Estimated by a model fitted to DFT

According to estimated r2SCAN+rVV10, Ca(111) in contact with Si-terminated Mo₃Si(110) (remark: this method has passed no lab check, and failed one on pairs that react) has a work of separation of 2.41 J/m².
According to estimated r2SCAN+rVV10, the cubic PbSe(110)/orthorhombic Sc₂S₃(001) interface has a work of separation of 0.7 J/m².